In place of calculations or measurements, all entries below give a machine-learned model's estimate of what the named method would yield. Some random noise has been added.

Using ML-HSE06, we find that the defect-defect binding energy for the nearest-neighbour pair of substitutional Te on the Ge site and Ca occupying one Ge site in Ge (Fd-3m) (remark: all defects neutral) is about 1.85 eV.
Evaluating the pairwise binding energy for the Pd interstitial in the first coordination shell of Be substituting for Si in silicon (remark: all defects neutral) with ML-HSE06 gives 1.74 eV.
For a system consisting of Ta at an interstitial site paired with a substitutional Au atom at nearest-neighbour distance in germanium, the ML-HSE06 binding energy (drop in energy from two distant neutral defects to one neutral pair) is 1.6 eV.
Going by ML-HSE06, the pair stabilization energy (energy saved by combining two neutral defects into a neutral complex) for the first-neighbour pair formed by substitutional Sc on the Si site and Al substituting for Si in SiGe should be 0.5 eV.
ML-HSE06 | the Zn4V complex in Si (Fd-3m) with Al at an interstitial site attached (remark: all defects neutral) | interstitial-to-cluster binding energy | 3.2 eV
